Surrogate-model predictions

With estimated r2SCAN+rVV10, we obtain for P-31c Ti6O(10-10) on Pnma Ca2Si(001) (remark: this method failed a lab check: work of separation) a work of separation of 1.91 J m-2.

With estimated r2SCAN+rVV10, we obtain for orthorhombic ScSi(001) covered by D8m W<sub>5</sub>Si<sub>3</sub>(100) a work of separation of 2.22 J m-2.

With estimated r2SCAN+rVV10, we obtain for face-centered cubic Ag(111) covered by antifluorite Rh<sub>2</sub>P(111) a work of separation of 2.2 J m-2.

With estimated r2SCAN+rVV10, we obtain for cubic SrF<sub>2</sub>(111) covered by tetragonal Sn(110) (remark: this method failed a lab check: work of separation) a work of separation of 0.26 J m-2.

Calculations on B2 HoHg(100) covered by tetragonal Nb<sub>5</sub>Si<sub>3</sub>(110) with estimated r2SCAN+rVV10 yield a work of separation of 3.24 J m-2.

Calculations on Im-3m V(110) on Cmcm ScSi(001) with estimated r2SCAN+rVV10 yield a work of separation of 3.45 J m-2.

Calculations on cubic Ca<sub>3</sub>BiN(100) covered by monoclinic NbTe<sub>2</sub>(20-1) with estimated r2SCAN+rVV10 (remark: this method failed a lab check: work of separation) yield a work of separation of 0.92 J m-2.

With estimated r2SCAN+rVV10, we obtain for trigonal TiTe<sub>2</sub>(0001) covered by tetragonal YSi<sub>2</sub>(001) a work of separation of 0.46 J m-2.